Surrogate-model predictions for real and hypothetical materials (not first-principles results):

rhombohedral Sr₂MnPdO₆ in R3̄m by ML-r2SCAN+U shifted to the HSE06 gap → refractive index in the long-wavelength limit 2.76
Li4MnO4 in P-1 by ML-r2SCAN+U shifted to the HSE06 gap → refractive index in the long-wavelength limit 1.89
trigonal LiCuAlF₆ in P3̄1c by ML-r2SCAN shifted to the HSE06 gap → refractive index in the long-wavelength limit 1.429
triclinic Zn₃Cr₆PbCl₂O₁₂ in P1̄ by ML-r2SCAN shifted to the HSE06 gap + SOC → refractive index in the long-wavelength limit 2.19